Predictions of a model fitted to DFT for real and hypothetical materials:

At the ML-r²SCAN level, NaIn2AgC9S10 (P1) shows a r2SCAN electronic dielectric constant of 4.5. According to ML-HSE, NaCa4Al3N6 (Im-3m) has an ion-clamped dielectric constant of 4.7. At the ML-HSE level, MgGeO2 (P1) shows an ion-clamped dielectric constant of 4.1. At the ML-HSE level, Ba4Ga4SiSe12 (P-421c) shows an ion-clamped dielectric constant of 5.5. According to ML-HSE, K3Cd4Fe7P10O40 (P-1) has an ion-clamped dielectric constant of 3.2. At the ML-r²SCAN and r²SCAN+rVV10 level, NaTl2InI4 (P2/m) shows an ion-clamped dielectric constant of 5.6. According to ML-HSE, Cs2GeTe2S (P-1) has an ion-clamped dielectric constant of 4.2. According to ML-r²SCAN, Si3Sn2P2Se12 (I41/a) has an ion-clamped dielectric constant of 7.2. At the ML-r²SCAN level, BiSb7O19 (Pc) shows a r2SCAN electronic dielectric constant of 4.3. According to ML-r²SCAN, ZrSn6IrO16 (Cmmm) has an ion-clamped dielectric constant of 4.8. According to ML-r²SCAN+U+rVV10 and HSE06, Fe2(HPO3)3 (P63/m) has an ion-clamped dielectric constant of 2.9. According to ML-HSE, CsRhH4 (C2/c) has an ion-clamped dielectric constant of 3.9. According to ML-r²SCAN, RaPb2TeSe2 (P-3m1) has an ion-clamped dielectric constant of 11. According to ML-r²SCAN, K2TlMoO3F5 (P3m1) has an ion-clamped dielectric constant of 2.8. At the ML-r²SCAN+U and HSE06 level, SrFe(SeO4)2 (P-1) shows an ion-clamped dielectric constant of 3.1. According to ML-r²SCAN, BaPt(AsS4)2 (C2/c) has an ion-clamped dielectric constant of 6.2. At the ML-r²SCAN level, inverse perovskite Sr3GeO (Pnma) shows a r2SCAN electronic dielectric constant of 12. At the ML-r²SCAN level, Ba2ZrSi2O8 (P4bm) shows an ion-clamped dielectric constant of 3.1. According to ML-HSE, CsCd2V3O10 (P4/mmm) has an ion-clamped dielectric constant of 3.4. At the ML-r²SCAN level, Cu3Be2Al3Se8 (P-4) shows a r2SCAN electronic dielectric constant of 6.7. At the ML-r²SCAN level, NaCuAl2S4 (Pmn21) shows a r2SCAN electronic dielectric constant of 4.8. At the ML-r²SCAN and HSE06 level, BaNi2F6 (C2/m) shows an ion-clamped dielectric constant of 2.2. At the ML-HSE level, Cr4Mo2O9 (P-3c1) shows an ion-clamped dielectric constant of 5.9. At the ML-r²SCAN level, Li6AlIn6Ga2Ge6As3 (P-1) shows a r2SCAN electronic dielectric constant of 17. According to ML-r²SCAN, LiNa11Y4F24 (C2/c) has an ion-clamped dielectric constant of 2.0. According to ML-r²SCAN+U, Na5Cu3Ti4Po12 (C2/m) has an ion-clamped dielectric constant of 15. At the ML-r²SCAN+U and HSE06 level, Ba3SrMo2O9 (P-3m1) shows an ion-clamped dielectric constant of 4.9. According to ML-HSE, Cs2Bi2Sb6Te12Se (P21/m) has an ion-clamped dielectric constant of 16. According to ML-HSE, Ag3PdF6 (Fmmm) has an ion-clamped dielectric constant of 3.7. At the ML-r²SCAN level, Mg2TiO4 (Ima2) shows an ion-clamped dielectric constant of 4.0. At the ML-r²SCAN level, Cs5Al3Fe3AtH18Au (C2/m) shows a r2SCAN electronic dielectric constant of 3.7. At the ML-HSE level, Ni3Mn9O16 (P1) shows an ion-clamped dielectric constant of 5.4.